Learned estimates of DFT results for known or invented materials.

ML-r2SCAN+rVV10 with HSE06 band edges run on hexagonal Mg(10-11)/tetragonal BaTiO3(100) contact (remark: this method failed a lab check) finished: Schottky barrier height for electrons = 0.0 eV
ML-HSE06 run on a-SiScOx (Si:Sc = 69:31) (remark: a learned potential made the glass) finished: predicted bandgap energy with band tails included = 5.6 eV
ML-HSE06 run on monoclinic CdGa2Bi6Sb2S16 (space group Cm, monoclinic) finished: predicted E_g = 1.9 eV
ML-r2SCAN run on tetragonal Rb2AgSbSe4 (space group I-4, tetragonal), (100) surface plane finished: valence band maximum below the vacuum level = 5.4 eV